Estimates, from a fitted model

ML-estimated formation enthalpy per atom [eV/atom]:
Bi4Ga2O9: -1.5
GaH₇MgNa₂: -0.19
C₂MgO₆Sr: -2.4
orthorhombic O₃RhTl (space group Pnma, #62): -0.9
BaCl₆CuK₂: -2.0
Bi₂O₇Sn₂: -1.7
Tb8P3: -1.0
K17Ge4: -0.15
As₃W: -0.13
CuEuS₂: -1.5
CaCu₂O₈P₂: -2.3
BrGe₂: -0.32
Mn₇Se₁₂Si: -0.68
CdCl₆Cs₄: -2.1
CoTe: -0.20
K₀.₈Ag₀.₂InSe₂: -0.9
Ag₃Rb₁₀SmTe₈: -1.1
Gd₂InV: -0.31
MgSn2: -0.14
CuAs2F12: -2.1
O₃Sr₂: -2.5
Mn₂N: -0.38
H₃Mn₇: -0.07
I₂ORe: -0.67
tetragonal BrOTb (space group P4/nmm, #129): -3.3
LiNaO: -1.7
Co₂GaO: -0.79
Ba₅F₂₂Zr₃: -4.1
CCl₂Tb₂: -1.8
HoNaO₆Si₂: -3.3
cubic Al₆Ba (space group Pm3̄m, #221): -0.21
AuCo₂La: -0.30